Machine-learning estimates, not calculations

Within ML-estimated r2SCAN+rVV10, a tetragonal CuAu (001)/fcc Cu (110) stack is found to have a work of separation of 3.69 J/m². the Mg (0001)–TiO₂ (110) (brookite structure) interface was studied in ML-estimated r2SCAN+rVV10 (remark: this method failed a lab check: a work of adhesion's change between two substrates), where its work of separation equals 1.45 J/m². Within ML-estimated r2SCAN+rVV10, a cubic ScB₁₂ (110)/cubic TiIr₃ (110) stack is found to have a work of separation of 4.92 J/m². Within ML-estimated r2SCAN+rVV10, an orthorhombic PtGe (001)/orthorhombic perovskite SrNbO₃ (010) stack is found to have a work of separation of 1.66 J/m². Within ML-estimated r2SCAN+rVV10, a fcc Cu (111)/orthorhombic SiS₂ (100) stack (remark: this method failed a lab check: work of separation) is found to have a work of separation of 0.36 J/m². a hexagonal MoN (101̄0)/B1 HoS (100) stack was studied in ML-estimated r2SCAN+rVV10, where its work of separation equals 2.5 J/m². a L12-ordered CuAu₃ (110)/inverse perovskite Ti₃InN (100) stack was studied in ML-estimated r2SCAN+rVV10, where its work of separation equals 3.12 J/m². a hexagonal YCu₅ (0001)/orthorhombic TiGe₂ (001) stack was studied in ML-estimated r2SCAN+rVV10, where its work of separation equals 3.17 J/m². P213 RhSi(111) on Fm-3m ThN(111) was studied in ML-estimated r2SCAN+rVV10, where its work of separation equals 4.47 J/m². the Ba (110)–CaMoO₄ (112) (scheelite type) interface was studied in ML-estimated r2SCAN+rVV10 (remark: this method failed a lab check: a work of adhesion's change between two substrates), where its work of separation equals 1.29 J/m². a face-centered cubic Al (111)/cubic HfN (100) stack was studied in ML-estimated r2SCAN+rVV10, where its work of separation equals 1.84 J/m². a hexagonal NbAu₂ (101̄0)/tetragonal Zr₂Ni (110) stack was studied in ML-estimated r2SCAN+rVV10, where its work of separation equals 4.59 J/m².